Estimates from a network trained on simulations for possibly hypothetical materials:

We ran ML-r2SCAN+rVV10 on non-crystalline Hf24.4Na22.6O38.7N14.3 (remark: a learned potential made the glass) and found that its volumetric mass density is 6.86 g cm⁻³.
When single-layer SnO/graphite is calculated with ML-r2SCAN+rVV10, the Wad (unrelaxed) is 0.22 J/m2.